Estimates, from a fitted model

Each compound, then its ML-estimated formation enthalpy [eV/atom]
Co0.9Cu0.1Te2 -0.25
MnCrO2 -2.01
NdYO3 -3.84
La2CuSiO6 -3.11
FeTe6O13 -1.17
trigonal NH4Fe(SO4)2 (P321, No. 150) -1.24
Ba0.2Eu0.8Se -2.31
Sc4As3Se -1.61
Cs2PbF6 -2.57
Ta3BiSeF16 -3.00
hexagonal vanadium monoantimonide (VSb) (P6_3/mmc, No. 194) -0.22
Rb2TeF6 -2.57
Gd11O20 -3.51
strontium tetrahydroborate (Sr(BH4)2) -0.36
TbHg3 -0.46
SeRh5 -0.07
TaH5 0.09
CoSiBr2Cl4 -1.14
Ca2TaYbO6 -3.53
Ag5Fe3F14 -1.91
Cs3SiTe3 (C2/c) -1.03
Mg2Si3 -0.05
RbNa3AlSbO6 -2.23
tetragonal EuAu8 (I4/mmm, No. 139) -0.28